Machine-learning estimates, not calculations

estimated HSE06 run on SiC (P63mc), vacancy-mediated Re_Si (V_Si partner) with charge -2, 4H finished: migration barrier = 3.48 eV
ML-estimated r2SCAN run on zinc-blende GaSb, -1 state of F on interstitial sites finished: hopping barrier for long-range diffusion = 1.05 eV
ML-HSE06 run on fluorite CaF2, As on interstitial sites with charge +1 finished: kinetic barrier to long-range diffusion = 1.16 eV
ML-predicted r2SCAN run on cuprite Cu2O, Pd(i) in charge state 0 finished: activation energy for migration = 0.59 eV
ML-predicted HSE06 run on HfZrO4, interstitial Ta in charge state +2, ordered ferroelectric finished: energy barrier for diffusion (excluding formation) = 2.38 eV
ML-r2SCAN run on GaP (F-43m), N on interstitial sites [+1], zinc-blende finished: migration barrier = 1.43 eV
ML-HSE06 run on SnO (P4/nmm), Ta interstitial in charge state +2, tetragonal finished: kinetic barrier to long-range diffusion = 1.2 eV
ML-r2SCAN run on SrTiO3 (I4/mcm), +1 state of In(i), tetragonal finished: migration energy = 1.03 eV
estimated r2SCAN run on CoSi2 (Fm-3m), substitutional As on the Si sublattice diffusing with a Si vacancy, fluorite-type finished: migration enthalpy = 1.9 eV
estimated r2SCAN run on TaN (P-6m2), Cu_N with a neighbouring V_N, WC-type finished: diffusion barrier = 4.69 eV
ML-r2SCAN run on BeO (P63mc), interstitial Ti diffusion, wurtzite, charge +1 finished: kinetic barrier to long-range diffusion = 1.65 eV
ML-estimated HSE06 run on cubic BN, 0 state of interstitially diffusing Cu finished: migration barrier = 0.58 eV
ML-estimated HSE06 run on YF3, interstitial Au carrying total charge -1, orthorhombic finished: diffusion barrier = 1.02 eV
ML-predicted HSE06 run on rhombohedral LiTaO3, vacancy-assisted Te on O sites (with V_O), q = +2 finished: rate-limiting migration barrier = 2.75 eV
ML-r2SCAN run on AlN (P63mc), Ni migration by the interstitial mechanism, wurtzite, charge +1 finished: long-range migration barrier = 1.01 eV
surrogate HSE06 run on GaN (P63mc), interstitial O diffusion, wurtzite, charge -2 finished: migration enthalpy = 2.11 eV